| Compound | Method | Remark | Electron barrier [eV] |
|---|---|---|---|
| monolayer ZrS2 on NiSi2(110) | ML-r2SCAN+rVV10 with HSE06 band edges | this method failed a lab check | 0.35 |